Surrogate-model predictions

ML-HSE06 run on bixbyite In2O3, complex of N on the O sublattice and S occupying one O site at nearest-neighbour separation (remark: shallow levels aren't counted) finished: E_C − ε(+1/-1) = 0.17 eV
ML-predicted HSE06 run on 4H-SiC, Se on Si's site next to a vacancy of Si finished: reaction energy gain for Se_Si(0) + v_Si(-1) → Se_Si–v_Si(-1) = 2.38 eV
ML-predicted HSE06 run on zinc-blende GaSb, substitutional Si on the Sb site and one Fe atom in place of a host Ga atom side by side finished: neutral binding energy = -0.04 eV
ML-HSE06 run on diamond cubic Si (Fd-3m), single Si vacancy as a nearest neighbour of the C interstitial finished: binding energy, neutral complex from neutral partners = 3.23 eV
ML-HSE06 run on wurtzite ZnO, complex of N on the O site and a Na atom at an interstitial site finished: complex binding energy with E_F at mid-gap = 0.54 eV
ML-estimated r2SCAN run on orthorhombic Si2N2O, +2 state of the C_N-V_N pair finished: migration energy = 3.83 eV
estimated r2SCAN run on Ge (Fd-3m), -1 state of I atom at an interstitial site, diamond-cubic finished: activation energy for migration = 1.32 eV
surrogate HSE06 run on rutile SnO2, I replacing an O atom paired with a vacant O site finished: charge-neutral pair binding energy = 0.93 eV